Machine-learning estimates, not calculations

[ML-estimated r2SCAN] CaF2 (Fm-3m), Br atom at an interstitial site carrying total charge +1, fluorite-type: migration energy = 1.11 eV
[surrogate HSE06] Ge (Fd-3m), vacancy-assisted Ga on Ge sites (with V_Ge) [-1], diamond-cubic: kinetic barrier to long-range diffusion = 1.09 eV